Estimated by a model fitted to DFT

Compound	Space group	System	Functional	Migration barrier [eV]
Al2O3	C2/m	Ge migration by the interstitial mechanism, θ-phase, charge -2	ML-DFT-r2SCAN	0.54
bulk 2H-tungsten(IV) sulfide	-	diffusion of interstitial Mo, charge state +3	surrogate DFT-HSE06	1.44
wurtzite beryllium monoxide	-	vacancy-mediated Sc diffusion on the Be sublattice, charge state -1	surrogate DFT-r2SCAN	2.33
elemental silicon	-	diffusion of interstitial Fe, charge state +2	ML-predicted DFT-HSE06	0.82
SiC	P63mc	Fe migration by the vacancy mechanism, 4H, on Si's site, paired with a vacancy of Si, charge -1	ML-predicted DFT-HSE06	3.88
zinc telluride	-	vacancy-mediated Si diffusion on the Zn sublattice, charge state 0	estimated DFT-r2SCAN	1.84
zinc blende ZnS	-	vacancy-mediated Sr diffusion on the Zn sublattice, charge state -2	ML-DFT-r2SCAN	1.73